Neural-network predictions (not first-principles results).

ML-r2SCAN+rVV10 run on orthorhombic ordered Hf3AsSe13.5S4.5 (P2_12_12_1), temperature: 300 finished: directionally averaged lattice thermal conductivity κl at 300 K for a monoisotopic composition (Peierls–Boltzmann equation, r2SCAN) = 0.64 W/(m K)
ML-r2SCAN with HSE06's shift run on glassy SiO2–PbO–ZnO (61 mol% SiO2, 28 mol% PbO, 11 mol% ZnO) (remark: a learned potential made the glass; this method failed a lab check) finished: predicted Tauc gap energy ET = 4.40 eV
ML-r2SCAN+rVV10 run on monoclinic C8H10O5 (P2_1) finished: predicted bandgap energy = 4.44 eV
ML-r²SCAN run on ruthenium in tantalum at 550 K finished: free energy change per solute atom on segregation from the bulk to grain boundaries = -0.44 eV
ML-r²SCAN run on La2MgNi3Sn2Ge2 (I4/mmm) finished: heat of formation = -0.62 eV atom⁻¹
ML-r2SCAN with HSE06 band edges run on VPt3–CdTe(110) interface (remark: this method failed a lab check) finished: n-type barrier height = 0.13 eV
ML-r²SCAN run on Hf3Ag on amorphous SiO2 (remark: a learned potential made the glass) finished: unrelaxed interfacial separation energy per unit area = 1.94 J/m²
ML-HSE06 run on SrBSi4N7 (P63mc), (11-20) surface, from the bulk band edges finished: E_vac − E_VBM = 6.99 eV
ML-r²SCAN run on tetragonal HgAuSn (I4_1/amd) (remark: without LO-TO splitting) finished: top zone-centre optical mode = 131 cm-1
ML-r²SCAN run on monoclinic Ba16Hf6TiSn9N32 (1 0 -1) surface (C2/m) finished: E_surf = 0.82 J/m²
an ML model of the study of a defect (r2SCAN+rVV10, against HSE06's band edges, with one trapped carrier's self-interaction removed) run on rhombohedral KYMgCdSeS3 (R3m), N-for-S substitution (N_S) (remark: further charges may be stable) finished: ΔHf of the defect at EF = E_VBM + Eg/2 in its most favorable growth limit = 1.81 eV
ML-r2SCAN+rVV10 with HSE06 band edges run on tetragonal GeSe2 (I-42d), Cl-for-Se substitution (Cl_Se), growth conditions giving the lowest defect formation energy (remark: further charges may be stable) finished: formation energy with the Fermi level at midgap = 1.06 eV
ML-r2SCAN+U run on rhombohedral TiMn12Pb3O32 (R3) (remark: without LO-TO splitting) finished: top zone-centre optical mode = 764 cm-1
ML-r²SCAN run on Dy3ScIn (Cmcm) (remark: 4f levels left out) finished: predicted bandgap energy = 0.00 eV
ML-HSE06 run on trigonal RaAs2O6 (10-11) surface (P-31m), from the bulk band edges finished: E_vac − E_VBM = 8.44 eV
ML-r²SCAN run on hexagonal ordered K0.5Rb2.5HgRuO5 (P6_3) (remark: without LO-TO splitting) finished: top zone-centre optical mode = 772 cm-1
ML-r2SCAN+rVV10 run on glassy Ge51Te45S4 (at.%) (remark: a learned potential made the glass) finished: Young's modulus (Y) = 30.9 GPa
ML-HSE06 run on tetragonal RhPd2Si2 (I4/mmm) finished: predicted bandgap energy = 0.00 eV
ML-r2SCAN+rVV10 run on amorphous Nb49Si21H17N13 at 2.562 g/cm³ (remark: a learned potential made the glass) finished: Young's modulus (Y) = 205 GPa
ML-r2SCAN with HSE06 band edges run on Bi2Si3O9 (P63/m), Al on Si's site, in the growth that favours it most (remark: further charges may be stable) finished: formation energy with the Fermi level at midgap = 0.16 eV
ML-r²SCAN run on crystalline Zr3TiC4 on amorphous ZrO2 (remark: a learned potential made the glass; this method failed a lab check) finished: effective work function (EWF) = 4.32 eV
ML-r²SCAN run on RbNaReH9 (Pnma) finished: mh = 8.3 m_e
ML-r2SCAN+rVV10 with HSE06 band edges run on aragonite-type LaBO3(011)/trigonal HfS2(0001) heterointerface finished: VBO (LaBO3 relative to HfS2) = 0.55 eV
ML-r2SCAN+rVV10 run on Cu4PtAg2Al (Pbam), (120) surface finished: electron work function = 4.73 eV
ML-r2SCAN+rVV10 with HSE06 band edges run on Ga(010) on top of Pb-terminated PbTiO3(100) (tetragonal perovskite structure) finished: n-type barrier height = 1.36 eV
ML-r²SCAN run on monoclinic La3PWO10 (P2/c), pair of W_La and La_W antisite defects, charge: 0 finished: site-exchange energy for two neighboring atoms = 4.35 eV
ML-r²SCAN run on monoclinic Zr12Sc7In4Ru3 (P2_1/m) finished: heat of formation = -0.35 eV atom⁻¹
ML-r²SCAN run on Ni3Pt deposited on a-HfO2, interfacial oxygen 2 nm⁻² (remark: a learned potential made the glass) finished: unrelaxed interfacial separation energy per unit area = 2.26 J/m²
ML-r2SCAN with HSE06 band edges run on VNi2–Ga2AsP(001) interface (remark: this method failed a lab check) finished: n-type barrier height = 1.07 eV
ML-r2SCAN+rVV10 run on Ir(001) on top of KCl(001) (rock salt structure) (remark: this method failed a lab check) finished: work of interfacial separation per unit area = 0.54 J/m²
ML-r²SCAN run on TaOP (P21/c), P and O on each other's sites, charge: 0 finished: site-exchange energy for two neighboring atoms = 3.81 eV
ML-r²SCAN run on LiInS2 (R-3), (10-11) surface, from the bulk band edges finished: E_vac − E_VBM = 6.51 eV